Estimates for ideal, clean interfaces

ML-predicted r2SCAN+rVV10 gives cubic CdS(110) grown on NaYS₂(101̄4) a work of separation of 0.67 J/m².
ML-predicted r2SCAN+rVV10 predicts that ZrSi₂(010) grown on NaMgF₃(010) (remark: this method failed a lab check: work of separation) has a work of separation of 1.43 J/m².
ML-predicted r2SCAN+rVV10 gives SrCaSi(100) grown on rhombohedral Al₂O₃(011̄2) a work of separation of 1.12 J/m².
ML-predicted r2SCAN+rVV10 gives TaAs₂(101̄) grown on Cd(101̄0) a work of separation of 1.02 J/m².
ML-predicted r2SCAN+rVV10 gives Au(001) deposited on polar orthorhombic hafnia-structured ZrO₂(100) (remark: this method failed a lab check: a work of adhesion's change between two substrates) a work of separation of 0.7 J/m².
ML-predicted r2SCAN+rVV10 gives Cu₃Au(100) grown on HfB₁₂(100) a work of separation of 3.85 J/m².
ML-predicted r2SCAN+rVV10 predicts that Bi(011̄2) grown on TiW(110) [bcc (110)] has a work of separation of 2.51 J/m².
ML-predicted r2SCAN+rVV10 gives perovskite CaSnO₃(001) grown on Na₂PtO₂(001) a work of separation of 0.99 J/m².